Neural-network predictions for known or invented materials:

ML-r2SCAN+rVV10 with HSE06 band edges predicts that monolayer SnSe2 on Pt(100) (remark: this method failed a lab check) has an n-SBH of 0.16 eV.

ML-r2SCAN+rVV10 gives Ca₅Zr₃N₈ (space group R3̄m, #166) a modulus of rigidity (G) of 113 GPa.

ML-r²SCAN predicts that CsBi(SO₄)₂ (space group R3̄, #148) has a hole effective mass of 8.8 m_0.

ML-HSE06 + spin-orbit coupling predicts that the Sn₀.₁₂₅Si₀.₈₇₅–Cd₀.₆₂₅Zn₀.₃₇₅S heterointerface (substrate: Ge(001)) (remark: this method failed a lab check) has a CBM of Zn₀.₃₇₅Cd₀.₆₂₅S relative to Si₀.₈₇₅Sn₀.₁₂₅ of -0.07 eV.